Values estimated by a neural network (not first-principles results):

ML-HSE06 run on SrLaO2I (Cmcm) finished: predicted bandgap = 4.57 eV
ML-r²SCAN run on Hf3Mg2In2 (C2/m) finished: formation energy from the elements = -0.11 eV/atom
ML-r²SCAN run on Ta5W3 (P4/mmm), (103) facet finished: surface energy per unit area = 3.09 J m-2
ML-r2SCAN+rVV10, without spin-orbit coupling, averaged at 300 K, over all directions run on SrBe2P2 (P-3m1) finished: average effective mass of holes = 0.39 m₀
ML-r²SCAN run on Sc2Rh3Zn (P4332), (110) facet finished: surface energy per unit area = 1.87 J m-2
ML-r2SCAN+rVV10 run on Cs2AgNbTe4 (Fddd), neutral Te vacancy, Te-rich finished: E_f = 2.90 eV
ML-r²SCAN run on Pd3YO6 (P42/m) finished: predicted bandgap = 0.00 eV
ML-r2SCAN, averaged at 300 K, over all directions run on Pr2YBi15S25O2 (Cc) finished: average effective mass of holes = 2.05 m₀
ML-r²SCAN run on amorphous Ti36Hf54H10 at 2.559 g/cm³ (remark: a learned potential made the glass) finished: static dielectric constant = 17.1
ML-r²SCAN run on RbKAgO(NO3) (P-1), (100) facet finished: E_vac − E_VBM = 4.07 eV
ML-r²SCAN run on iridium containing dissolved antimony at 650 kelvin finished: free energy of solute segregation to grain boundaries = -1.04 eV
ML-GW (G0W0 from r2SCAN) run on Cs3Pt2 (R-3) finished: predicted bandgap = 1.15 eV
ML-r2SCAN+rVV10 run on monolayer MoSi2N4 on Ni(100) finished: Wad (unrelaxed) = 0.80 J m-2
ML-r²SCAN run on TiSiSb (Cmcm), (001) surface finished: surface energy per unit area = 0.77 J m-2
ML-r²SCAN run on Nb3FeB2O12 (Pnc2) finished: directionally averaged lattice thermal conductivity κl at room temperature for a monoisotopic composition (Peierls–Boltzmann equation, r2SCAN) = 7.7 W m-1 K-1
ML-r2SCAN+rVV10 run on La-terminated La2SiO5 (010) (X1 oxyorthosilicate type) covered by La (111) (remark: this method failed a lab check) finished: interfacial work of separation = 1.31 J m-2